Surrogate-model predictions

Formula & Functional & Interfacial work of separation [J m⁻²] \\
\hline
P6/mmm SrPd5(10-10) on P63/mmc Zr(0001) & estimated r2SCAN+rVV10 & 4.76 \\
NiAs-type RhTe(10$\bar{1}$0) on hexagonal Mg(0001) & estimated r2SCAN+rVV10 & 1.32 \\